| Compound | Space group | Case | Functional | Result |
|---|---|---|---|---|
| Ba2ZrF8 | C2/m | - | ML-hybrid DFT (HSE06) | estimated band gap Eg 8.14 eV |
| BaHo2Te4 | P4/nmm | - | ML-r2SCAN+rVV10 | bulk modulus B 43.0 GPa |
| MgAl4InSiN7 | P42/mcm | at 300 K | ML-DFT (r2SCAN) | κL (isotopically pure) 70 W m⁻¹ K⁻¹ |
| 1L-ZrS3 on an Os(0001) electrode | - | - | ML-r2SCAN+rVV10 | rigid work of separation 2.80 J/m^2 |